Values estimated by a neural network for possibly hypothetical materials (not calculations)

[ML-r2SCAN] thortveitite-type Cu2As2O7, (11-1)-oriented surface, from the bulk band edges: ionization energy = 7.52 eV
[ML-r2SCAN] monoclinic MoMn2P12 (C2/c), (001)-oriented surface, from the bulk band edges: ionization energy = 5.02 eV
[ML-r2SCAN] monoclinic NaTiF5 (C2/c), (31-1)-oriented surface, from the bulk band edges: ionization energy = 9.76 eV
[ML-HSE06] triclinic Cd2V2O7 (P-1), (01-1)-oriented surface, from the bulk band edges: ionization energy = 8.29 eV
[ML-r2SCAN] monoclinic Ba2CaAs2 (P21/c), (010)-oriented surface, from the bulk band edges: ionization energy = 3.06 eV
[ML-r2SCAN] orthorhombic CuZn2InS4 (Pmn21), (010)-oriented surface, from the bulk band edges: ionization energy = 5.45 eV
[ML-r2SCAN] Mg2HgS3 (Fdd2), (100) surface, from the bulk band edges: ionization energy = 6.50 eV
[ML-HSE06] tetragonal Y8Sc2Te3Se12 (P4/m), (110)-oriented surface, from the bulk band edges: ionization energy = 5.46 eV